Estimated by a model fitted to DFT

Task: estimate the ML-HSE06 result for a complex of a B atom occupying a Ga site and S substituting for As in cubic GaAs.
Answer: binding energy (positive if they attract) (B_Ga(0) + S_As(+1) → B_Ga–S_As(+1)) -0.27 eV

Q: What does ML-HSE06 give for the B_In substitutional defect adjacent to an interstitial Mn atom in crystalline InGaZnO4, with Ga and Zn ordered in rows?
A: The association energy for B_In(0) + Mn_i(0) → B_In–Mn_i(0) is 1.17 eV.